Estimates, from a fitted model

Columns: ML-estimated elastic stiffness c_11 [GPa]; ML-estimated thermal conductivity [W/(m K)]; ML-estimated Debye temperature θ_D [kelvin]; ML-estimated bulk modulus [GPa]
Mo3Sb6.32Te0.68, 185, 3.67, 283, 110
Ag3I2Cl, 35.3, 0.171, 106, 29
K2H4I, 23.9, 1.43, 193, 12
RbCoBr3, 29.7, 0.86, 141, 17
ErSiPt4, 271, 12.0, 262, 200
Cs2DyH5, 38.9, 1.79, 186, 16
Fe3Cr2(GeO4)3, 271, 4.11, 552, 170
CaIF, 66, 2.33, 207, 24
KBaF3, 77, 2.42, 281, 40
Sc6S7, 190, 25.5, 477, 100
Al0.05Ge0.95, 106, 8.7, 336, 69
Ti1.9Ni0.1, 147, 9.9, 326, 100
BAs0.6P0.4, 327, 268, 743, 160
VAlS4, 55, 2.86, 272, 24
CoAu, 218, 45.1, 249, 170
LuTi0.2Ni1.8B2C, 301, 20.7, 412, 200
BNiSe, 199, 14.2, 363, 110
HoNi2Te2C, 146, 4.33, 229, 69
NiAg, 188, 85, 291, 130
TiZn3FeTe3O12, 102, 1.18, 328, 67
Ca3Ga2O6, 181, 4.37, 473, 130
RbMgCd2Cl7, 37.6, 0.70, 183, 19
MgTa2Cu3O9, 212, 2.54, 406, 120
Ni0.7Au0.3, 236, 63, 295, 180